Rough figures, taken from calculations and perturbed at random.

Checked the approximate HSE06 E$_{bind}$ (Fermi energy at the valence band edge, positive = bound) for the Mo-vacancy pair (MoW–VS) in tungstenite (WS$_{2}$) (P6$_{3}$/mmc) and got about -0.2 eV.
If you need the E$_{bind}$ (neutral defects, positive = bound) for C on O's site next to a vacancy of O in monoclinic HfO2 (P21/c), approximate HSE06 gives 3.90 eV.
What does approximate HSE06 + spin-orbit coupling give for the conduction-band offset (second layer minus the first layer) of the junction between Al$_{0.875}$Ga$_{0.125}$As$_{0.9375}$Sb$_{0.0625}$ and Al$_{x}$Ga$_{1-x}$As (x = 0.6875) (substrate: GaAs(110))? about 0.1 eV.
If you need the E$_{bind}$ (neutral defects, positive = bound) for Ga on In's site next to N on O's site in bixbyite In2O3 (Ia-3), approximate HSE06 gives about 0.8 eV.
[approximate r2SCAN] The E(impurity in Si$_{0.75}$Ge$_{0.25}$) − E(impurity in Si) for the Si$_{0.75}$Ge$_{0.25}$/Si(110) heterojunction with Pb on an interfacial Ge or Si site (at a coverage of 1.19 × 10¹⁴ atoms cm⁻²) (remark: the alloy is an ordered stand-in) is 0.0 eV.
For a system consisting of the H-O pair ($\mathrm{H_{i}}$–$\mathrm{O_{i}}$) in C-type Y$_{2}$O$_{3}$, the approximate r2SCAN E$_{bind}$ ($\mathrm{H_{i}}^{+}$ + $\mathrm{O_{i}}^{0}$ -> ($\mathrm{H_{i}}$–$\mathrm{O_{i}}$)$^{+}$, positive = bound) is 0.35 eV.
For the Ge/Si$_{0.25}$Ge$_{0.75}$(001) heterojunction with an interfacial Ge or Si atom replaced by Zn (at a coverage of 0.79 × 10¹⁴ atoms cm⁻²) (remark: the alloy is an ordered stand-in), approximate r2SCAN gives the impurity energy at the interface relative to the Ge interior as about 0.07 eV.
Turning to diffusion of the $\mathrm{In_{Ni}}$-$\mathrm{V_{Ni}}$ complex in Ni, the approximate r2SCAN highest TS energy among impurity hops amounts to about 0.6 eV.
Our approximate HSE06 estimate of the E$_{bind}$ (neutral defects, positive = bound) for the La-Ta pair (LaHf–TaHf) in ferroelectric orthorhombic HfO$_{2}$ is 4.23 eV.
In this work, the ΔSBH for electrons for a-Zr$_{0.50}$Si$_{0.50}$/Si interface model 3 with Ga_Si in plane 3 (site 1, 4 Si in the first shell) at the approximate r2SCAN (VASP, relaxed, force limit: 0.01) level is 0.4 eV.
Here the interface separation energy for P6/mmm ThNi2(10-11) on C2/m As2Te3(100) (remark: this method failed a lab check: work of separation) is given by approximate r2SCAN+rVV10 as 1.80 J/m².
